Values estimated by a neural network for materials that may not exist

Nb(110) on a hexagonal CdSe(0001)A substrate by ML-r2SCAN+rVV10 with HSE06 band edges (remark: this method failed a lab check) -> electron Schottky barrier -0.09 eV
Cd0.8125Zn0.1875Se–Ge heterointerface on Ge(110) by ML-HSE06 with spin–orbit coupling (remark: this method failed a lab check) -> ΔEc (Ge relative to Zn0.1875Cd0.8125Se) 0.40 eV
AlRh3Ti2 in P-3m1, trigonal by ML-DFT-r2SCAN -> bare plasma frequency ωpl 2.79 eV
Ag2PtSr2 in Cmcm, orthorhombic by ML-DFT-r2SCAN -> G-modulus 20.1 GPa